Learned estimates of DFT results for real and hypothetical materials (not simulated directly)

[ML-GGA-PBEsol] Fe5Ni (P4/mmm): phonon-limited resistivity at 300 K = 8.7 μΩ cm
[ML-r2SCAN meta-GGA] Ta4SiC3 (P63/mmc): phonon-limited resistivity at 300 K = 42.2 μΩ cm
[ML-r2SCAN meta-GGA] Y5Ni28Rh (P42/mbc): phonon-limited resistivity at 300 K = 22.5 μΩ cm
[ML-r2SCAN meta-GGA] IrPd3 (P63/mmc): phonon-limited resistivity at 300 K = 26.0 μΩ cm
[ML-r2SCAN meta-GGA] K3Am5Ta4O19 (P4/mbm): phonon-limited resistivity at 300 K = 108 μΩ cm
[ML-r2SCAN meta-GGA] Hf5Zn2C3 (R-3m): phonon-limited resistivity at 300 K = 42.0 μΩ cm
[ML-r2SCAN meta-GGA] LaPtSb (P63mc): phonon-limited resistivity at 300 K = 80 μΩ cm
[ML-r2SCAN meta-GGA] Cd2B10Mo3 (P2/m): phonon-limited resistivity at 300 K = 20.4 μΩ cm
[ML-r2SCAN meta-GGA] SmNiB3C (I-42m): phonon-limited resistivity at 300 K = 54 μΩ cm
[ML-GGA-PBEsol] SrCoGe (I41md): phonon-limited resistivity at 300 K = 87 μΩ cm
[ML-r2SCAN meta-GGA] Dy10Te7S4 (P-4m2): phonon-limited resistivity at 300 K = 62 μΩ cm
[ML-r2SCAN meta-GGA] SrZn5 (P6/mmm): phonon-limited resistivity at 300 K = 16.2 μΩ cm